Machine-learning estimates, not calculations

formula & method & remark & work of separation W$_{sep}$ [J/m^2] \\
\hline
P$\bar{3}$1c Ti$_6$O(0001)/P6$_3$/mmc C(0001) interface & estimated r2SCAN+rVV10 & - & 1.94 \\
P6/mmm LaCu2(0001) on Pm-3m RuAl(110) & estimated r2SCAN+rVV10 & - & 3.25 \\
Fm$\bar{3}$m Li$_2$O(111)/P2$_1$/c SrBiO$_3$(011) interface & estimated r2SCAN+rVV10 & - & 0.7 \\
C2/c BiO2(100) on I4/mmm BaO2(001) & estimated r2SCAN+rVV10 & - & 0.58 \\
Fddd Sc$_2$Te$_3$(001)/F$\bar{4}$3m LiZnP(110) interface & estimated r2SCAN+rVV10 & - & 1 \\
Fm$\bar{3}$m Pd(100)/P4/nmm SmSF(001) interface & estimated r2SCAN+rVV10 & this method failed a lab check: work of separation & 2.05 \\
P6$_3$/mmc Nb$_2$AlC(0001)/I$\bar{4}$2d CuAlS$_2$(103) interface & estimated r2SCAN+rVV10 & this method failed a lab check: work of separation & 2.96 \\
Mg(0001) coating on IrSi(011) & estimated r2SCAN+rVV10 & this method has passed no lab check, and failed one on pairs that react & 2.31 \\
Fm-3m CoSi2(111) on P-3m1 Ba5Ta4O15(0001) & estimated r2SCAN+rVV10 & this method failed a lab check: work of separation & 0.57 \\
P6$_3$/mmc Hf(10$\bar{1}$1)/Pnma SrCaGe(001) interface & estimated r2SCAN+rVV10 & this method failed a lab check: work of separation & 1.71 \\
R$\bar{3}$c Ni$_3$C(10$\bar{1}$4)/P6/mmm LaZn$_5$(11$\bar{2}$1) interface & estimated r2SCAN+rVV10 & - & 3.58 \\
Fm$\bar{3}$m Ir$_2$P(111)/P6$_3$/mmc Pt$_2$B(10$\bar{1}$0) interface & estimated r2SCAN+rVV10 & - & 3.37 \\
I4/mmm MoSi$_2$(110)/P$\bar{3}$m1 Sc$_2$C(01$\bar{1}$1) interface & estimated r2SCAN+rVV10 & - & 2.81 \\
P4/mmm NbRu(111)/P4$_2$/mnm ZnF$_2$(110) interface & estimated r2SCAN+rVV10 & this method failed a lab check: work of separation & 1.59 \\
Cmcm LaRh(010) on Pm-3m ZrRu(110) & estimated r2SCAN+rVV10 & - & 2.37 \\
Pm$\bar{3}$m Ni$_3$Si(100)/Pna2$_1$ MgGeN$_2$(100) interface & estimated r2SCAN+rVV10 & this method failed a lab check: work of separation & 2.71 \\
P6/mmm AlB$_2$(0001)/P6$_3$/m Si$_3$N$_4$(0001) interface & estimated r2SCAN+rVV10 & this method failed a lab check: work of separation & 2.23 \\
P6$_3$/mmc NbSe$_2$(0001)/C2/m TaSb$_2$(001) interface & estimated r2SCAN+rVV10 & - & 1.69 \\
Fm$\bar{3}$m Au(111)/Pm$\bar{3}$m Po(100) interface & estimated r2SCAN+rVV10 & - & 1.13 \\
Pm$\bar{3}$m NdCd(110)/Pnma ZrGe(001) interface & estimated r2SCAN+rVV10 & - & 2.05 \\
Fm$\bar{3}$m Cu(100)/P$\bar{4}$m2 InGaAs$_2$(001) [zincblende (100)] interface & estimated r2SCAN+rVV10 & this method failed a lab check: work of separation & 1.78 \\
Fd$\bar{3}$m TiW(110) [bcc (110)]/Fm$\bar{3}$m Pb(111) interface & estimated r2SCAN+rVV10 & - & 2.25 \\
Pm$\bar{3}$m RuAl(111)/P2$_1$ HfZrO$_4$(001) [ferroelectric hafnia (100)] interface & estimated r2SCAN+rVV10 & this method failed a lab check: work of separation & 2.11 \\
P2$_1$/m Nb$_2$Se$_3$(10$\bar{1}$)/R$\bar{3}$m AgInO$_2$(01$\bar{1}$2) interface & estimated r2SCAN+rVV10 & this method failed a lab check: work of separation & 0.75 \\